YSbI<sub>6</sub> (space group P-3), T/K = 300 | ML-r²SCAN+rVV10 | ρc_v 0.98 MJ/(m³ K)
SrSO4 (space group P21/c), at 300 K | ML-r²SCAN | ρc_v 2.10 MJ/(m³ K)